Every entry in this file is a machine-learned estimate of what the listed functional would return, not a calculated or measured result. Some random noise has been added.

For the 1NN complex of a single Sc atom replacing Al with W at an interstitial site in AlAs (remark: all defects neutral), we find the ML-predicted HSE06 pairwise binding energy to be about 0.43 eV.
The table lists the ML-predicted HSE06 pair binding strength (energy by which the neutral pair lies below its separate neutral constituents) for the nearest-neighbour pair of the Bi_S substitutional defect and the Zr adatom in monolayer WS2 as 2.26 eV.
Q: What is the ML-predicted HSE06 neutral complex binding energy for a single Ru interstitial adjacent to a single Co interstitial in zinc-blende CdTe? A: 1.9 eV.
For the association energy (energy released on pairing, with all species neutral) for the nearest-neighbour configuration of one Mn atom in place of a host Zn atom and the C_i defect in zinc-blende ZnSe, the ML-predicted HSE06 value is 3.97 eV.
For reference, the ML-predicted HSE06 pair binding energy (energy of the isolated neutral defects minus that of the neutral pair) for the In_Cu substitutional defect adjacent to Y substituting for Cu in Cu2O (Pn-3m) is 1.2 eV.
